Neural-network predictions for materials that may not exist (not simulated directly).

| Compound | Symmetry | System | Theory | Remark | Result |
|---|---|---|---|---|---|
| ordered Ni₂Ga₀.₅Al₀.₅ | C2/m | - | ML-DFT (r2SCAN) | - | formation energy -0.4 eV/atom |
| Pm-3m YZn(111) on P-3m1 SnSe2(0001) | - | - | ML-r2SCAN+rVV10 with HSE06 band edges | this method failed a lab check | Schottky barrier height for electrons 0.1 eV |
| Cs2CoFe(CN)6 | Fm-3m | - | ML-r2SCAN and HSE06 | - | optical permittivity ε_opt 2.9 |
| intermetallic FeRh₃Al₂ | P-3m1 | (0001)-oriented surface | ML-DFT (r2SCAN) | - | surface energy per unit area 2.3 J m⁻² |
| amorphous Si19S81 | - | - | ML-r2SCAN+D3 | a learned potential made the glass | estimated bandgap without tail states 2.8 eV |
| La3Sn7 on 4H-SiC(0001) | - | - | ML-r2SCAN with HSE06 band edges | this method failed a lab check | Schottky barrier height for electrons 1.3 eV |
| Pt₃In/N-terminated diamond (110) Schottky contact | - | - | ML-DFT (r2SCAN) | - | interfacial energy 5.1 J m⁻² |
| MnPdP | P-3m1 | (01-11) surface | ML-DFT (r2SCAN) | - | surface energy per unit area 0.9 J m⁻² |
| Ca₂Ni₃SnGe (calcium nickel tin germanide) | Pmma | - | ML-DFT (r2SCAN) | - | formation energy -0.5 eV/atom |
| Ta6Au3Si | Amm2 | - | ML-DFT (r2SCAN) | - | bulk modulus 212 GPa |
| a-ScSmO₃/InAs heterojunction | - | - | ML-r2SCAN with hybrid band edges | a learned potential made the glass; this method failed a lab check; 4f levels left out | CBO (ScSmO₃ relative to InAs) 3.2 eV |
| ZnAgSb | F-43m | (100) surface | ML-r2SCAN+rVV10 | - | work function Φ 4.5 eV |
| Zn₃P₂S₈ | P-3m1 | - | ML-r2SCAN+rVV10 | - | mh 1.1 m_e |
| Dy₂MgReO₆ (dysprosium magnesium rhenium oxide) | P2₁/c | - | ML-DFT (r2SCAN) | - | clamped-ion permittivity ε∞ computed with the r2SCAN functional 4.8 |
| rhombohedral MgCN₂ (01-12)/tetragonal Sr₃SiO₅ (110) heterostructure | - | - | ML-r2SCAN+rVV10 with HSE06 band edges | - | valence band offset (MgCN₂ relative to Sr₃SiO₅) -0.5 eV |
| Ti₇MoC₈ (titanium molybdenum carbide) | Fm-3m | - | ML-hybrid DFT (HSE06) | - | estimated Eg 0.0 eV |
| La₃C₁₂As₂ | P-3m1 | - | ML-DFT (PBEsol) | - | electrical resistivity at 300 K 11 μΩ cm |
| Ba₂Co₆O₁₁ (barium cobalt oxide) | P1 | - | ML-DFT (r2SCAN) | without LO-TO splitting | highest optical phonon frequency at Γ 711 cm^-1 |
| RhZn₈Ta₂Zr₂Hf | Fddd | - | ML-DFT (r2SCAN) | - | formation energy -0.3 eV/atom |
| Ba₇V₄MoO₂₀ (barium vanadium molybdenum oxide) | Pnma | - | ML-DFT (r2SCAN) | - | clamped-ion permittivity ε∞ computed with the r2SCAN functional 3.6 |
| AlY on amorphous HfO2 | - | - | ML-DFT (r2SCAN) | a learned potential made the glass; this method failed a lab check | metal gate effective work function 3.3 eV |
| tetragonal MgAs₄ (101)/tetragonal K₂UO₄ (001) heterostructure | - | - | ML-r2SCAN+rVV10 with HSE06 band edges | - | valence band offset (MgAs₄ relative to K₂UO₄) 1.9 eV |
| BiCu₄LaSe₃S₂ | P2/c | (10-1)-oriented surface | ML-r2SCAN+rVV10 | - | surface energy per unit area 0.5 J m⁻² |
| In₂SnO₅ (indium tin oxide) | C2/c | - | ML-hybrid DFT (HSE06) | without LO-TO splitting | highest optical phonon frequency at Γ 718 cm^-1 |